Estimates from a network trained on simulations (not simulated directly)

compound	symmetry	system	theory	remark	result
Cs2YPuS4	P2/m, monoclinic	-	ML-r2SCAN	-	static dielectric constant 13.3
Zn9P12Se2S	P2/c	S and Zn on each other's sites, charge: 0	ML-r2SCAN	-	total energy change on exchanging the positions of two nearby atoms 3.69 eV
Zn0.75Mg0.25Te/In0.375Al0.25Ga0.375As0.5625P0.4375 heterojunction on a (001) InP substrate	-	-	ML-HSE06+SOC	this method failed a lab check	VBM of Zn0.75Mg0.25Te relative to In0.375Al0.25Ga0.375As0.5625P0.4375 0.16 eV
PbB5O7F3	Cmc21, orthorhombic	-	ML-r2SCAN	-	static dielectric constant 7.8
LaAlSeO3F4	P-1, triclinic	-	ML-HSE06	-	ε_∞ 2.65
Na2Sr3Si8Hg3Pb8	C2/m, monoclinic	-	ML-r²SCAN+U+rVV10	-	unscreened plasma frequency 2.53 eV
Na4NpSe5	I4/m	(001) surface	ML-r2SCAN	-	r²SCAN ΔE_ads(N) 1.86 eV
amorphous Ta43Mg34Si12Sn11 oxide	-	-	ML-r2SCAN	a learned potential made the glass	static relative permittivity ε_r 13.5
Ga2HgSeS	P-3m1, trigonal	-	ML-r²SCAN+rVV10	-	ΔH_f -0.53 eV atom⁻¹
Na2SnS3	C2/c, monoclinic	-	ML-HSE06	-	predicted energy band gap 2.51 eV
trigonal ZrS2(0001) covered by cubic AlAs(111)B	-	-	ML-r²SCAN+rVV10 with HSE06 band edges	-	VBM of AlAs relative to ZrS2 1.05 eV
Y7Ge (100) surface	P21/c, monoclinic	-	ML-r2SCAN	-	workfunction 3.01 eV
NaTaO3/LaAl0.5Sc0.5O3 heterojunction on a (001) Y0.5Bi0.5ScO3 substrate	-	-	an ML model of a dielectric-dependent hybrid+SOC	this method failed a lab check	CBM of LaAl0.5Sc0.5O3 relative to NaTaO3 2.20 eV
KCr(C2O4)2·2H2O	C2/m, monoclinic	-	ML-r²SCAN+rVV10	without LO-TO splitting	highest optical phonon frequency at Γ 3313 cm-1
ZnGa9Al2	P4/mmm	-	ML-r2SCAN	-	unscreened plasma frequency 9.73 eV
W2B/ZnS(110) Schottky contact	-	-	ML-r2SCAN	-	interfacial energy 2.09 J/m^2
BaLa2PtO5	P4/mbm, tetragonal	magnesium substitutional on lanthanum	ML-HSE06	further charges may be stable	acceptor level (0/−1) above E_v 0.38 eV
HfAlTaOx glass (Hf:Al:Ta = 58:32:10)	-	-	ML-r²SCAN+rVV10	a learned potential made the glass	ρ 7.80 g/cm³
ScAg4/AlGaN2(0001) Schottky contact	-	-	ML-r2SCAN	-	interfacial energy 0.71 J/m^2
Mg3Te18Pd4Pt5	P-1, triclinic	-	ML-OFR2	-	ΔH_f -0.44 eV atom⁻¹
β-Al0.5In0.25Ga1.25O3/β-AlIn0.5Ga0.5O3 heterojunction on a (010) β-Al0.75In0.5Ga0.75O3 substrate	-	-	an ML model of a dielectric-dependent hybrid+SOC	this method failed a lab check	VBM of β-Al0.5In0.25Ga1.25O3 relative to β-AlIn0.5Ga0.5O3 0.18 eV
Ta3Cr6GeP2	Imm2, orthorhombic	-	ML-PBEsol	-	G 130 GPa
Hf2Pt3Fe (10-11) surface	R-3m, rhombohedral	-	ML-r2SCAN	-	E_surf 2.09 J/m^2
V2WO8	Cm	Br on O's site	ML-HSE06	further charges may be stable	donor level (+1/0) above E_v 2.09 eV